Machine-learning estimates, not calculations

We ran ML-estimated HSE06 on a complex of As on the O sublattice and a single Sr atom replacing Zr at nearest-neighbour separation in monoclinic ZrO2 and found that its binding energy (positive if they attract) (between neutral defects) is 3.63 eV. When the interstitial Ru atom with charge 0 in ZnSe (zinc-blende) is calculated with estimated r2SCAN, the migration enthalpy is 0.93 eV. We ran ML-predicted HSE06 on a nearest-neighbor pair of an extra, interstitial O atom and Ca at a Zn site in cubic ZnS (remark: shallow levels aren't counted) and found that its thermodynamic charge transition level (0/-2) from the valence band is 1.9 eV. When the Ga-on-Al substitution with one Ag atom in place of a host Al atom as its nearest neighbour in sapphire (Al2O3) is calculated with surrogate HSE06, the binding energy (attraction positive) for Ag_Al(-2) + Ga_Al(0) → Ag_Al–Ga_Al(-2) is 0.05 eV. When B on C's site next to interstitial Na in 4H-SiC is calculated with surrogate HSE06 (remark: shallow levels aren't counted), the +1/0 level, VBM-referenced is 0.21 eV. When Sn on Si's site next to a vacancy of Si in SiGe, ordered as zinc blende (the real alloy is random) is calculated with ML-HSE06, the binding energy for E_F pinned at the valence band's top is 0.24 eV. We ran ML-estimated r2SCAN on P atom at an interstitial site [-1] in BeO (wurtzite) and found that its energy barrier for diffusion (excluding formation) is 1.63 eV. When a Ba atom occupying a Ga site paired with In on the Ga site in cubic GaAs is calculated with ML-estimated HSE06, the binding energy in the neutral charge state is 0.04 eV. When mobile interstitial In with charge +1 in LaAlO3 (rhombohedral) is calculated with estimated r2SCAN, the energy barrier for diffusion (excluding formation) is 1.08 eV. When mobile interstitial Br in charge state +1 in BN in F-43m (zinc-blende) is calculated with estimated r2SCAN, the diffusion barrier is 2.91 eV. When iron on the titanium site beside a carbon atom occupying an oxygen site in rutile TiO2 in P42/mnm is calculated with ML-HSE06, the association energy for C_O(+6) + Fe_Ti(+1) → C_O–Fe_Ti(+7) is 0.03 eV. When the Mn-on-Ge substitution directly beside P occupying one O site in rutile GeO2 in P42/mnm is calculated with ML-estimated HSE06, the charge-conserving binding energy for Mn_Ge(0) + P_O(+1) → Mn_Ge–P_O(+1) is 1 eV. When the nearest-neighbour configuration of As at a site normally held by O and the N-on-O substitution in α-quartz SiO2 in P3221 is calculated with surrogate HSE06, the binding energy (attraction positive) for As_O(+1) + N_O(0) → As_O–N_O(+1) is 2.37 eV. We ran estimated HSE06 on one Li atom in place of a host Ti atom and the O vacancy side by side in tetragonal SrTiO3 in I4/mcm (remark: shallow levels aren't counted) and found that its transition level for +1/-1 relative to the VBM is 1.01 eV. When C substituting for Ge paired with O in place of one Ge atom in germanium is calculated with estimated HSE06, the binding energy for C_Ge(0) + O_Ge(-1) → C_Ge–O_Ge(-1) is 0.86 eV. When the nearest-neighbour pair of Ca substituting for Ga and Re occupying one Ga site in wurtzite GaN is calculated with ML-estimated HSE06, the binding energy with the Fermi level at the conduction band's bottom is 0.1 eV. We ran estimated r2SCAN on interstitial Fe atoms with charge +1 in Ga2O3 (β-phase) and found that its kinetic barrier to long-range diffusion is 0.14 eV. When the Ga_O-Ti_Hf complex in hafnon, HfSiO4 is calculated with ML-HSE06 (remark: shallow levels aren't counted), the transition level above valence band (-1/-2) is 4.58 eV. We ran surrogate HSE06 on Cl on As's site next to Zn on Ga's site in CuAu-type InGaAs2 (an ordered alloy) and found that its charge-conserving binding energy for Cl_As(+2) + Zn_Ga(-1) → Cl_As–Zn_Ga(+1) is 0.95 eV. We ran surrogate r2SCAN on the -3 state of Al_In + V_In complex in InP (zinc-blende) and found that its hopping barrier for long-range diffusion is 2.26 eV. We ran surrogate HSE06 on Ba on Al's site next to interstitial Mn in wurtzite AlN in P63mc and found that its association energy for Ba_Al(-1) + Mn_i(+1) → Ba_Al–Mn_i(0) is 1.15 eV. When As on O's site next to Ba on Sn's site in rutile SnO2 in P42/mnm is calculated with ML-HSE06 (remark: shallow levels aren't counted), the ε(+1/-1) measured down from the conduction band edge is 0.38 eV. We ran ML-HSE06 on a Fe atom at an interstitial site beside a Be interstitial in diamond cubic Si (remark: shallow levels aren't counted) and found that its ε(+1/0) referenced to the valence band edge is 0.85 eV. When the In_Mo-Sc_Mo pair in 2H-MoS2 in P63/mmc is calculated with ML-HSE06 (remark: shallow levels aren't counted), the position of the -1/-2 level above the VBM is 0.34 eV.